Crystal & Space group & System & Method & Remark & Result \\
\hline
CrPt6Te2 & I4mm & - & ML-r²SCAN & - & K0 110 GPa \\
NiLu2SrO5 & No. 62 & - & ML-r²SCAN & - & heat of formation -3.08 eV atom⁻¹ \\
CaF2(110) (Fm-3m) on a LaScO3(001) (Pnma) substrate & - & - & ML-r2SCAN+rVV10 with HSE06 band edges & - & valence band offset Ev(film) − Ev(substrate) -3.54 eV \\
AlHf2S & No. 194 & - & ML-HSE06 & - & estimated E_gap 0.00 eV \\
OsCuMg2O6 & No. 87 & - & ML-r²SCAN & - & estimated E_gap 0.00 eV \\
Ta2La3N5O2 & No. 139 & (001)-oriented surface, from the bulk band edges & ML-r²SCAN & - & ionization potential (IP) 3.24 eV \\
Sr0.5Ca0.5ZrO3/LaGa0.5Sc0.5O3 heterojunction grown on LaAl0.25Y0.75O3(001) & - & - & an ML model of a dielectric-dependent hybrid + SOC & this method failed a lab check & valence band offset Ev(first layer) − Ev(second layer) -0.52 eV \\
Zn2CuCa2As3 & No. 1 & temperature: 300 & ML-r²SCAN & - & average lattice thermal conductivity κL at 300 K without isotope scattering (Boltzmann transport equation, r2SCAN) 2.26 W m-1 K-1 \\
SnSrRb2Te4 & No. 121 & (101)-oriented surface & ML-r2SCAN+rVV10 & - & surface formation energy 0.36 J/m² \\
Ti10Ni3Bi6B2P & P3m1 & - & ML-r²SCAN & - & plasma frequency 1.82 eV \\
NbSi2–Ga2AsP(001) interface & - & - & ML-r²SCAN & - & energy per unit interface area 1.44 J/m² \\
NiAl(110) (Pm-3m) deposited on Rh2O3(001) (Pbcn) & - & - & ML-r2SCAN+rVV10 with HSE06 band edges & this method failed a lab check & n-type Schottky barrier 0.97 eV \\
Al0.1875Ga0.8125N/In0.25Al0.6875Ga0.0625N on GaN(10−10) & - & - & ML-HSE06 + SOC & this method failed a lab check & conduction band offset Ec(second layer) − Ec(first layer) -0.17 eV \\
La2Ag & Fm-3m & Ag and La on each other's sites, charge: 0 & ML-r²SCAN & - & energy required to interchange two atoms on nearby lattice sites 1.45 eV \\
Na4SeO5 & No. 15 & - & ML-r²SCAN & - & static dielectric constant ε0 7.2 \\
SrSc2O7B2 & No. 167 & Sc_Sr, in the growth that favours it most & ML-r2SCAN with HSE06 band edges & further charges may be stable & defect formation energy with EF halfway between the VBM and CBM 1.09 eV \\